Estimated by a model fitted to DFT

{"compound": "4H-SiC", "system": "nearest-neighbour configuration of Mg occupying one C site and the B-on-Si substitution", "method": "ML-predicted HSE06", "charge-conserving binding energy for B_Si(-1) + Mg_C(-1) → B_Si–Mg_C(-2) [eV]": 0.78}
{"compound": "bixbyite In2O3", "system": "complex of Be occupying one In site and P at a site normally held by O at nearest-neighbour separation", "method": "estimated HSE06", "energy released by the reaction Be_In(-1) + P_O(+5) → Be_In–P_O(+4) [eV]": 3.82}
{"compound": "diamond", "system": "Fe_i defect adjacent to Mg at a site normally held by C", "method": "ML-estimated HSE06", "binding energy for Mg_C(0) + Fe_i(+1) → Mg_C–Fe_i(+1) [eV]": 3.9}
{"compound": "zinc-blende ZnSe", "system": "Be_Zn substitution next to substitutional In on the Zn sublattice", "method": "ML-predicted HSE06", "binding energy (positive if they attract) (Be_Zn(0) + In_Zn(+1) → Be_Zn–In_Zn(+1)) [eV]": 0.1}
{"compound": "sapphire (Al2O3)", "system": "missing Al atom paired with interstitial Li", "method": "surrogate HSE06", "association energy for v_Al(+2) + Li_i(+1) → v_Al–Li_i(+3) [eV]": 0.49}
{"compound": "wurtzite ZnO", "space_group": "P63mc", "system": "complex of sulfur replacing an oxygen atom and a carbon interstitial", "method": "ML-HSE06", "energy released by the reaction S_O(0) + C_i(0) → S_O–C_i(0) [eV]": 0.01}
{"compound": "wurtzite AlN", "space_group": "P63mc", "system": "Mn on Al's site next to interstitial Fe", "method": "ML-predicted HSE06", "binding energy of the pair in charge state +3 [eV]": -0.37}
{"compound": "β-Ga2O3", "system": "iron substituting for gallium paired with yttrium substituting for gallium", "method": "estimated HSE06", "complex binding energy with E_F at the host's own trapped hole's level [eV]": 0.19}
{"compound": "monoclinic ZrO2", "system": "Fe occupying one Zr site in the first coordination shell of an interstitial H atom", "method": "ML-HSE06", "charge-conserving binding energy for Fe_Zr(+1) + H_i(+1) → Fe_Zr–H_i(+2) [eV]": -0.04}
{"compound": "zinc-blende SiGe", "space_group": "F-43m", "system": "complex of a F_i interstitial and a Fe_i interstitial, an ordered alloy", "method": "estimated HSE06", "Fermi-level-dependent binding energy at the conduction band's bottom [eV]": 0.29}
{"compound": "h-BN", "space_group": "P63/mmc", "system": "Nb at a site normally held by B directly beside Ge at a site normally held by B", "method": "ML-estimated HSE06", "binding energy, neutral complex from neutral partners [eV]": 1.25}
{"compound": "MgO", "space_group": "Fm-3m", "system": "Be-on-Mg substitution adjacent to a vacant Mg site", "method": "ML-predicted HSE06", "equilibrium binding energy at the valence band's top [eV]": 0.65}